Machine-learning estimates for possibly hypothetical materials:

ML-r2SCAN+rVV10 shifted to the HSE06 gap run on YCe3Rb4Se8 (space group R-3m, no. 166) finished: predicted onset above band gap = 0.14 eV
ML-DFT (r2SCAN) run on uranium(VI) oxide (space group P63, no. 173) finished: net magnetic moment = 0.00 μB/atom
ML-DFT (r2SCAN) run on Au15Rh2Ba2 (space group R-3m, no. 166) finished: interband ε2 (1 eV) = 39
ML-DFT (r2SCAN) run on Pt3AlO (space group Cmcm) finished: interband ε2 (1 eV) = 26
ML-DFT (r2SCAN) run on calcium sulfite (space group Pnma, no. 62) finished: vibrational free energy (600 K) = -35 meV/atom
ML-r2SCAN with spin–orbit coupling run on Be2PoTe (space group P-4m2) finished: conduction spin splitting coefficient α = 0.137 eV Å
ML-r2SCAN+rVV10 run on Cd(0001) on Mo2C(110) (ζ-Fe2N structure) finished: spacing = 1.9 Å
ML-DFT (r2SCAN) run on SrAlO4B (space group Pccn, no. 56) finished: elastic constant (C12) = 49 GPa
ML-r2SCAN+rVV10 run on C10H10K2O8Se2 (space group P21/c, no. 14) finished: mean sound speed = 2.1 km/s
ML-DFT (r2SCAN) run on Cu9Zn6Sr5O20 (space group Pm-3m, no. 221) finished: permittivity at 633 nm (ε1) = 2
ML-DFT (r2SCAN) run on Ga2NiIr3Sn4 (space group P-4m2) finished: volume = 19 Å³/atom
ML-r2SCAN+rVV10 run on Ge9H8O4Zn (space group P-1, no. 2) finished: density = 3.6 g/cm³
ML-HSE06 with spin–orbit coupling run on CdTe0.875Se0.125/Hg0.6875Zn0.3125Se0.0625Te0.9375 on CdTe(001) finished: predicted first layer's gap = 1.2 eV
ML-DFT (r2SCAN) run on SnGa3Ca6Ba (space group P4/mbm, no. 127) finished: permittivity at 633 nm (ε1) = -4
ML-DFT (r2SCAN) run on La2GeS5 (space group P21/c) finished: predicted gap slope with log volume = 1.1 eV
ML-r2SCAN with HSE06 band edges run on AlGaN2(0001) covered by Mg (remark: this method failed a lab check) finished: hole barrier = 2.9 eV